Estimates for ideal, clean interfaces

ML-predicted r2SCAN+rVV10 gives a film of I4/mcm Nb₅Si₃(100) on Fddd TiGe₂(111) a work of separation W_sep of 3.5 J m⁻².
ML-predicted r2SCAN+rVV10 gives a film of P4/mmm MnPd(101) on P3̄m1 La₂O₂Se(011̄1) (remark: this method failed a lab check: work of separation) a work of separation W_sep of 1.3 J m⁻².
ML-predicted r2SCAN+rVV10 predicts that I4/mcm Hf2Si(101) on I4/mcm CoSn2(100) has a work of separation W_sep of 2.4 J m⁻².
ML-predicted r2SCAN+rVV10 gives a film of Pm3̄m KMgF₃(100) on Im3̄ IrP₃(100) a work of separation W_sep of 0.3 J m⁻².
ML-predicted r2SCAN+rVV10 predicts that Cu(111) on a PbF₂(110) substrate (remark: this method failed a lab check: a work of adhesion's change between two substrates) has a work of separation W_sep of 0.5 J m⁻².
ML-predicted r2SCAN+rVV10 predicts that a film of P2₁/m ZrTe₃(101̄) on P2₁3 RhSi(110) has a work of separation W_sep of 1.1 J m⁻².
ML-predicted r2SCAN+rVV10 predicts that a film of Pm3̄m YPt₃(111) on R3̄m LaCuO₂(011̄2) (remark: this method failed a lab check: work of separation) has a work of separation W_sep of 1.5 J m⁻².
ML-predicted r2SCAN+rVV10 predicts that a film of C222₁ Y₃TaO₇(100) on Pnma GeS(001) has a work of separation W_sep of 1.2 J m⁻².
ML-predicted r2SCAN+rVV10 gives a film of Pm3̄m YbPd(110) on I4₁/amd Zr₉S₂(001) a work of separation W_sep of 2.7 J m⁻².
ML-predicted r2SCAN+rVV10 gives a film of I4/mmm ZrAl₃(101) on I4/mmm Bi₂O₂Se(103) (remark: this method failed a lab check: work of separation) a work of separation W_sep of 1.8 J m⁻².
ML-predicted r2SCAN+rVV10 gives a film of C2/c Cu₆Sn₅(110) on Im3̄m Ta(100) a work of separation W_sep of 3.6 J m⁻².
ML-predicted r2SCAN+rVV10 predicts that a film of I4₁md NbP(001) on Fd3̄m LaRh₂(100) has a work of separation W_sep of 3.6 J m⁻².
ML-predicted r2SCAN+rVV10 gives Fd-3m LuIr2(110) on I4/m Hf5Te4(110) a work of separation W_sep of 2.6 J m⁻².
ML-predicted r2SCAN+rVV10 gives a film of Pnma SrHfO₃(010) on P4/nmm LaOBr(001) a work of separation W_sep of 0.5 J m⁻².
ML-predicted r2SCAN+rVV10 gives a film of P6₃/mmc Zr(0001) on I4̄2d CuPN₂(110) (remark: this method failed a lab check: work of separation) a work of separation W_sep of 4.3 J m⁻².
ML-predicted r2SCAN+rVV10 predicts that a film of Pm3̄m NiAl(111) on P6/mmm YGa₂(0001) has a work of separation W_sep of 4 J m⁻².
ML-predicted r2SCAN+rVV10 predicts that P4/nmm LaOCl(001) on F-43m AlP(100) has a work of separation W_sep of 0.3 J m⁻².
ML-predicted r2SCAN+rVV10 gives a film of P6₃22 BaAl₂O₄(0001) on R3̄m MgAl₂Se₄(0001) a work of separation W_sep of 0.3 J m⁻².
ML-predicted r2SCAN+rVV10 gives Im-3m Ta(110) on Pnma PrScO3(001) (remark: this method failed a lab check: work of separation) a work of separation W_sep of 2.4 J m⁻².
ML-predicted r2SCAN+rVV10 predicts that a film of P6₃/mmc Co(101̄0) on Ibam Ti₆Ge₅(011) has a work of separation W_sep of 3.9 J m⁻².
ML-predicted r2SCAN+rVV10 predicts that a film of Pm3̄m AuZn(100) on Pmmn Ag₃Sn(021) has a work of separation W_sep of 2.1 J m⁻².
ML-predicted r2SCAN+rVV10 predicts that a film of Fm3̄m ScAs(100) on P4/nmm LaCuOSe(101) (remark: this method failed a lab check: work of separation) has a work of separation W_sep of 1.3 J m⁻².
ML-predicted r2SCAN+rVV10 gives a film of Im3̄m Na(100) on P4/nmm SnO(001) (remark: this method failed a lab check: work of separation) a work of separation W_sep of 0.3 J m⁻².
ML-predicted r2SCAN+rVV10 predicts that a film of P6̄2m TaN(101̄0) on F4̄3m AlSb(111)B (remark: this method failed a lab check: work of separation) has a work of separation W_sep of 2.2 J m⁻².
ML-predicted r2SCAN+rVV10 predicts that a film of Fm3̄m Cu(100) on Pm3̄m TiTc(110) has a work of separation W_sep of 4.1 J m⁻².
ML-predicted r2SCAN+rVV10 gives Fm-3m YB12(111) on Fm-3m Ca(111) a work of separation W_sep of 3.1 J m⁻².
ML-predicted r2SCAN+rVV10 predicts that Tl(0001) on MgF2(100) (rutile structure) (remark: this method failed a lab check: a work of adhesion's change between two substrates) has a work of separation W_sep of 0.3 J m⁻².
ML-predicted r2SCAN+rVV10 predicts that a film of P3̄m1 SnS₂(0001) on P3̄m1 MgI₂(0001) has a work of separation W_sep of 0.2 J m⁻².
ML-predicted r2SCAN+rVV10 predicts that a film of Pm3̄m LaPb₃(111) on Fm3̄m CaF₂(111) (remark: this method failed a lab check: work of separation) has a work of separation W_sep of 0.4 J m⁻².
ML-predicted r2SCAN+rVV10 gives P-4m2 InGaSb2(100) [zincblende (110)] on R-3 CaSnO3(10-14) a work of separation W_sep of 0.7 J m⁻².
ML-predicted r2SCAN+rVV10 gives a film of P4/mcc TaTe₄(110) on Pnma HfSi(001) a work of separation W_sep of 1.1 J m⁻².
ML-predicted r2SCAN+rVV10 predicts that a film of C2/m Nb₆C₅(021) on P6₃/mmc Re(101̄0) has a work of separation W_sep of 5.1 J m⁻².